Task: estimate the ML-r2SCAN result for TiMnNb3OsPd (space group Cm).
Answer: bulk modulus B0 181 GPa

Task: estimate the ML-r2SCAN result for SiGeAs4O10 (space group R-3).
Answer: bulk modulus B0 34 GPa

Q: What does ML-HSE06 give for SiTe3Se4O4 (space group Cc)?
A: The high-frequency dielectric constant is 7.0.

Q: What does ML-r2SCAN+rVV10 with HSE06 band edges give for a ScAl3(100)/Ge2Sb2Te5(0001) Schottky contact, fit 2 (remark: this method failed a lab check)?
A: The n-type Schottky barrier height is -0.1 eV.

Task: estimate the ML-r2SCAN+rVV10 result for a-Sr0.47Si0.45Mg0.08O1.45 (remark: a learned potential made the glass).
Answer: Young's modulus 65 GPa

Task: estimate the ML-r2SCAN+rVV10 with HSE06 band edges result for Bi2O2Se(103) covered by Cs2O(10-14).
Answer: VBO (film − the substrate) 0.3 eV

Task: estimate the ML-r2SCAN with HSE06's shift result for amorphous Ta70Lu19Si11 oxide (remark: a learned potential made the glass; this method failed a lab check).
Answer: estimated Tauc gap 4.8 eV

Task: estimate the ML-r2SCAN result for Sc2Ag2Al(100) surface (space group P4/m).
Answer: electron work function 3.7 eV

Task: estimate the ML-r2SCAN result for Ir alloyed with Sr (T = 600 K).
Answer: GB segregation free energy -2.3 eV

Task: estimate the ML-r2SCAN result for MgTaB4 (space group Pmmm).
Answer: ħω_p (r²SCAN) 5.3 eV

Task: estimate the ML-r2SCAN+rVV10 result for the (101) surface of AgIn2I3 (space group Pnma).
Answer: ionization potential 5.2 eV

Task: estimate the ML-r2SCAN result for Si and V on each other's sites in V4Si3 (space group C2/m) (charge: 0).
Answer: formation energy of a close antisite pair 3.0 eV

Task: estimate the ML-r2SCAN+rVV10 with HSE06 band edges result for the interface between Cu3Au(111) and corundum-structured Ga2O3(0001).
Answer: n-type Schottky barrier height 2.0 eV

Task: estimate the ML-r2SCAN result for SrIrGa2 (space group Cmcm).
Answer: average linear thermal expansion coefficient at 300 K 13 ×10⁻⁶ K⁻¹

Task: estimate the ML-r2SCAN result for AlSiCAs (space group P3m1) (remark: without LO-TO splitting).
Answer: top zone-centre optical mode 697 1/cm

Q: What does ML-r2SCAN give for NiYIO6 (space group P-31c)?
A: The estimated electronic band gap is 2.5 eV.

Task: estimate the ML-r2SCAN result for Cu2NiGeO4(001) surface (space group I-42d).
Answer: surface energy per unit area 0.7 J m⁻²

Task: estimate the ML-HSE06 + SOC result for the interface of InP0.9375Sb0.0625 with InAs0.75P0.25 on a (001) InP substrate (remark: this method failed a lab check).
Answer: VBO (first layer − the second layer) -0.3 eV

Task: estimate the ML-r2SCAN+rVV10 result for a-Ta0.58Ti0.24Si0.18O2.29 (remark: a learned potential made the glass).
Answer: dens. 5.9 g/cc

Q: What does ML-PBEsol + SOC give for YZnFe4Ni5Au5 (space group P3m1)?
A: The ρ(300 K) is 19 μΩ·cm.

Task: estimate the ML-r2SCAN result for Na2ZnSnCl4 (space group Cc).
Answer: estimated electronic band gap 2.8 eV

Q: What does ML-DD-RSH-CAM give for Sn on In's site in CuInTe2 (space group I-42d) (remark: further charges may be stable)?
A: The acceptor ionization energy (0/−) is 1.2 eV.

Q: What does ML-r2SCAN give for Hf3TiN4 (space group R-3m)?
A: The ρ(300 K) is 22 μΩ·cm.

Q: What does ML-RPBE give for PbLuO2(0001) surface (space group R-3m)?
A: The ΔE_H (RPBE) is -0.2 eV.

Task: estimate the ML-r2SCAN+rVV10 result for R-3c Ti2O3(0001) on P21/c LaVO4(010) (remark: this method failed a lab check).
Answer: work of separation 1.6 J m⁻²

Q: What does ML-r2SCAN give for ErCo2Te9 (space group I4_1/amd) (remark: 4f levels left out)?
A: The estimated electronic band gap is 0.0 eV.

Q: What does ML-r2SCAN give for Fe4IrSi5 (space group P4/mmm)?
A: The rigidity modulus is 118 GPa.

Task: estimate the ML-r2SCAN result for CaLaAuSi3 (space group P6/mmm).
Answer: estimated electronic band gap 0.0 eV

Task: estimate the ML-HSE06 + SOC result for the interface of In0.625Ga0.375As with InAs0.125P0.875 on a (001) In0.625Al0.375As substrate (remark: this method failed a lab check).
Answer: VBO (first layer − the second layer) 0.4 eV

Task: estimate the ML model of the study of a defect (r2SCAN, against HSE06's band edges, with one trapped carrier's self-interaction removed) result for a Ni_{i} center in Bi2Si2O7 (space group C2/m) (remark: further charges may be stable).
Answer: mid-gap defect formation energy in the most favourable chemical-potential limit 1.2 eV

Q: What does ML-r2SCAN+rVV10 give for a-In0.05Te0.49Se0.46 (remark: a learned potential made the glass)?
A: The formation energy per atom is 0.0 eV/atom.

Task: estimate the ML-r2SCANh result for C6H2N2TeBr2 (space group P2_1/c).
Answer: static dielectric constant 5.4